* Ru(10-10) contact to monolayer MoS2: ML-r2SCAN+rVV10 unrelaxed work of separation 1.84 J/m²
* Pd(100) contact to monolayer ZrS3: ML-r2SCAN+rVV10 unrelaxed work of separation 2.33 J/m²